Values estimated by a neural network for possibly hypothetical materials

Q: What does ML-r²SCAN give for Li2Co12Ni7 (space group P-3m1, No. 164)?
A: The bulk modulus is 165 GPa.

Task: estimate the ML-r²SCAN result for Si39GaC39As (space group P1, No. 1).
Answer: electronic permittivity by r2SCAN 6.83

Task: estimate the ML-r2SCAN+rVV10 result for a-Zn0.43Mg0.35Ge0.18Si0.04O1.22 (remark: a learned potential made the glass).
Answer: formation energy -2.13 eV/atom

Q: What does an ML model of the study of adsorption in HSE06 (starting from r2SCAN's structures) give for the (21-31) surface of ThPtHg (space group P-6m2)?
A: The adsorption energy of H by HSE06 is -0.45 eV.

Q: What does an ML model of a learned potential give for amorphous Sb12Ga16Ge14Si58?
A: The density is 4.31 g/cm³.

Task: estimate the ML-r²SCAN result for a (02-21)-oriented surface of GdFeNiCu (space group R3m, No. 160).
Answer: surface energy 1.55 J/m2

Task: estimate the ML-r2SCAN+rVV10 result for 1L WSSe (S side down) contacted by aluminum(110).
Answer: unrelaxed work of separation 0.59 J/m²

Q: What does ML-HSE06 give for SrNb2O6 (space group Pbam, No. 55)?
A: The estimated band gap is 4.17 eV.

Task: estimate the ML-r²SCAN result for TlTaS2 (space group Fd-3m, No. 227).
Answer: shear modulus 29.0 GPa

Task: estimate the ML-RPBE result for the (100) surface of Ti2Ni2PtS3O16 (space group Pnnm).
Answer: adsorption energy of OOH by RPBE 3.99 eV

Q: What does ML-HSE06 give for YRh(BO3)2 (space group R-3, No. 148)?
A: The estimated band gap is 3.95 eV.

Task: estimate the ML-RPBE result for a (011)-oriented surface of NiPd3Ga4 (space group Pm, No. 6).
Answer: adsorption energy of H by RPBE -0.06 eV

Task: estimate the ML-r²SCAN result for CaMgGa4O8 (space group Cm, No. 8).
Answer: shear modulus 49.1 GPa

Task: estimate the ML-r2SCAN+rVV10 result for the rhodium(110)/barium stannate (110) interface, fit 2 (remark: this method failed a lab check).
Answer: work of separation 2.06 J/m²

Q: What does ML-r²SCAN give for BaCa3Pt (space group Pm-3m, No. 221)?
A: The plasma frequency is 2.74 eV.

Task: estimate the ML-r2SCAN with HSE06 band edges result for magnesium on the gallium site in Ga2Se3 (space group Cc, No. 9) (in the growth that favours it most) (remark: further charges may be stable).
Answer: formation energy with Fermi level in mid gap 0.34 eV

Task: estimate the ML-HSE06 result for a (10-1)-oriented surface of Nd2BeO4 (space group P21/c, No. 14) (from the bulk band edges) (remark: 4f levels left out).
Answer: ionization energy 6.17 eV

Q: What does ML-r2SCAN+rVV10 give for a (111)-oriented surface of Nd2Hf3O8Cl2 (space group Pbcn, No. 60)?
A: The surface energy is 1.16 J/m2.

Q: What does ML-r2SCAN+rVV10 give for Br and S on each other's sites in Pa6Te6Ru9S9Br10 (space group Amm2) (charge: 0)?
A: The energy to exchange two nearby atoms is 0.53 eV.

Q: What does ML-RPBE give for a (11-20)-oriented surface of Cr4Mn3AlB16 (space group R3m, No. 160)?
A: The adsorption energy of CH3 by RPBE is 0.19 eV.

Task: estimate the ML-r²SCAN result for ZnSnTe3As3N (space group P42/m, No. 84).
Answer: mean electron mass 0.41 m_e

Task: estimate the ML-r2SCAN+rVV10 result for PbTeS2 (space group R-3m, No. 166).
Answer: energy of formation -0.19 eV/atom

Q: What does ML-r2SCAN+rVV10 give for the (110) surface of CrHfTiO7 (space group C2) (from the bulk band edges)?
A: The ionization energy is 8.60 eV.

Task: estimate the ML-r²SCAN result for CoRhSb2 (space group Pmc21, No. 26).
Answer: plasma frequency 2.53 eV